Surrogate-model predictions

rutile SnO2, substitutional gallium impurity at the oxygen site adjacent to a vanadium interstitial defect by surrogate HSE06 hybrid DFT -> binding energy (positive if bound) for Fermi energy at the conduction band edge 1.62 eV
beta-Ga2O3 (C2/m), single Li atom replacing Ga and one Ta atom in place of a host Ga atom on neighbouring sites by surrogate HSE06 -> binding energy evaluated at the conduction band's bottom 0.83 eV
diamond, interstitial C atom adjacent to one F atom in an interstitial position by surrogate HSE06 (remark: shallow levels aren't counted) -> position of the +1/0 level above the VBM 0.2 eV
GeO2 (P42/mnm), interstitial C atoms in charge state +2, rutile by estimated r2SCAN -> migration barrier 1.69 eV
zinc-blende ZnSe (F-43m), complex of Ti at a Zn site and Ti in place of one Zn atom by estimated HSE06 (remark: shallow levels aren't counted) -> ε(+3/+2) measured down from the conduction band edge 1.93 eV
ZrSiO4 (I41/amd), Cu on Zr's site next to La on Zr's site by ML-estimated HSE06 -> energy released by the reaction Cu_Zr(-3) + La_Zr(-1) → Cu_Zr–La_Zr(-4) -0.59 eV
tetragonal SrTiO3 (I4/mcm), P-on-Ti substitution next to Ga substituting for Sr by estimated HSE06 -> binding energy, neutral complex from neutral partners 0.4 eV
Hf0.5Zr0.5O2 in hafnia's polar orthorhombic form, with Hf and Zr in alternate (001) planes, Re substituting for Hf in the first coordination shell of one In atom in place of a host Zr atom by surrogate HSE06 -> binding energy (attraction positive) for In_Zr(-1) + Re_Hf(-3) → In_Zr–Re_Hf(-4) -0.25 eV
bulk 2H-MoS2, Ca on interstitial sites with charge +2 by estimated HSE06 -> migration barrier 1.32 eV
crystalline InGaZnO4, with Ga and Zn ordered in rows, one Al atom in place of a host In atom as a nearest neighbour of Mg occupying one In site by ML-HSE06 -> complex binding energy with E_F at the valence band's top 0.18 eV
3C-SiC, S-on-Si substitution immediately neighbouring S on the Si sublattice by ML-predicted HSE06 -> binding energy of the pair in charge state 0 0.94 eV
zinc-blende SiGe (F-43m), one As atom in place of a host Ge atom adjacent to a single As atom replacing Si, an ordered alloy by ML-predicted HSE06 -> reaction energy gain for As_Ge(+1) + As_Si(+1) + e⁻ → As_Ge–As_Si(+1) 0 eV
sapphire (Al2O3), P_Al-Ni_i complex by ML-predicted HSE06 -> fixed-charge binding energy for P_Al(0) + Ni_i(0) → P_Al–Ni_i(0) 1.56 eV
monoclinic HfO2, nearest-neighbour pair of the Hf monovacancy and one Lu atom in place of a host Hf atom by ML-HSE06 -> binding energy of the complex formed via Lu_Hf(-1) + v_Hf(-2) → Lu_Hf–v_Hf(-3) -0.02 eV
diamond cubic Si, F_i interstitial next to a Ni interstitial by surrogate HSE06 -> binding energy of the pair in charge state -1 0.36 eV
rhombohedral YOF, Ca interstitial carrying total charge +2 by ML-predicted HSE06 -> energy barrier for diffusion (excluding formation) 1.84 eV
bixbyite In2O3, complex of boron in place of one indium atom and zinc on the indium site by surrogate HSE06 -> binding energy (positive if they attract) (B_In(+1) + Zn_In(+1) → B_In–Zn_In(+2)) 0.4 eV
CuAu-I ordered InGaAs2 (P-4m2), Sb occupying one Ga site directly beside Al at a site normally held by In, an ordered alloy by ML-HSE06 -> reaction energy gain for Al_In(0) + Sb_Ga(+2) → Al_In–Sb_Ga(+2) -0.03 eV
diamond-cubic Ge (Fd-3m), interstitial Li directly beside substitutional Zr on the Ge site by ML-estimated HSE06 -> defect-pair binding energy for Zr_Ge(0) + Li_i(+1) → Zr_Ge–Li_i(+1) 0.13 eV
rutile (TiO2), Cl_i-Cr_i complex by ML-estimated HSE06 (remark: shallow levels aren't counted) -> transition level below conduction band (+2/+1) 1.11 eV
ZnO (P63mc), 0 state of Ar atom at an interstitial site, wurtzite by estimated r2SCAN -> long-range migration barrier 0.8 eV
ZrO2, mobile interstitial Sb with charge +1, monoclinic by ML-predicted HSE06 -> migration barrier 2.26 eV
low quartz (SiO2), Cr interstitial beside a missing O atom by surrogate HSE06 (remark: shallow levels aren't counted) -> transition level above valence band (+4/+2) 0.64 eV
zinc telluride, vanadium interstitial migration, q=+2 by ML-predicted HSE06 hybrid DFT -> migration barrier 1.29 eV
Si2N2O (Cmc21), nearest-neighbour configuration of a single Se atom replacing N and a single P atom replacing Si by estimated HSE06 -> charge-neutral pair binding energy 3.6 eV
BAs, mobile interstitial Cr [+2], zinc-blende by ML-estimated HSE06 -> kinetic barrier to long-range diffusion 2.04 eV
β-Si3N4, missing Si atom paired with a Cr interstitial by ML-HSE06 (remark: shallow levels aren't counted) -> +1/0 ionization level above the VBM 0.88 eV
w-AlN, Si at a site normally held by N and substitutional Ti on the Al site side by side by ML-estimated HSE06 -> binding energy of the pair in charge state 0 1.43 eV
zinc-blende GaAs, Li_Ga substitutional defect adjacent to Ga substituting for As by ML-HSE06 (remark: shallow levels aren't counted) -> E_C − ε(+1/0) 1.07 eV
bixbyite Sc2O3, complex of antimony substituting for scandium and a silicon atom occupying a scandium site by ML-estimated HSE06 (remark: shallow levels aren't counted) -> thermodynamic charge transition level (+3/+1) from the valence band 3.24 eV
AlAs, interstitial Br atom [-1], zinc-blende by ML-r2SCAN -> energy barrier for diffusion (excluding formation) 1.11 eV
rhombohedral LaAlO3, Ga_O-H_i pair by ML-predicted HSE06 -> pair binding energy (Ga_O(+3) + H_i(+1) → Ga_O–H_i(+4)) -0.04 eV